# Approximate values from a learned model for real and hypothetical materials

| Crystal | Symmetry | Theory | Formation energy from the elements [eV atom⁻¹] |
|---|---|---|---|
| BaZr5N7 | Cmcm | ML-DFT (r2SCAN) | -1.77 |
| Co₃C₁₃ | Amm2, no. 38 | ML-DFT (r2SCAN) | 0.26 |
| La5Ga2Cu5Au27 | P-1 | ML-DFT (r2SCAN) | -0.43 |
| Np₂Al₆Cd₃S₄Br₂₈ | C2/c, no. 15 | ML-r2SCAN+rVV10 | -1.24 |
| SrZn₂CoSn₂Pd₂Rh | R3̄m, no. 166 | ML-DFT (r2SCAN) | -0.44 |
| Sc₂Po₃ | P4/ncc, no. 130 | ML-DFT (r2SCAN) | -1.07 |
| Lu₃Al | Pm3̄m, no. 221 | ML-DFT (r2SCAN) | -0.20 |
| Pt₆MnNi | Aea2, no. 41 | ML-DFT (r2SCAN) | -0.25 |
| SrLaFe₄ | P6/mmm, no. 191 | ML-DFT (r2SCAN) | 0.24 |
| YTaO4 | P2/c | ML-hybrid DFT (HSE06) | -3.40 |
| Ca₃Ni₃(GaO₃)₄ | P1̄, no. 2 | ML-r2SCAN+rVV10 | -2.22 |
| MnPd9Al2 | P4/mmm | ML-DFT (r2SCAN) | -0.52 |
| Ag5Sb2 | R-3m | ML-DFT (r2SCAN) | 0.09 |
| KCdCrCl6 | P-31c | ML-r2SCAN+U+rVV10 | -1.59 |
| La₃PtSi₃ | Imm2, no. 44 | ML-DFT (r2SCAN) | -0.95 |
| Fe₂O(OH)₂ | P3̄m1, no. 164 | ML-r2SCAN+D4 | -1.25 |